Estimated by a model fitted to DFT

ML-HSE06 gives Sn on Al's site next to a vacancy of N in wurtzite AlN (P63mc) (remark: shallow levels aren't counted) a transition level above valence band (0/-1) of 4.55 eV.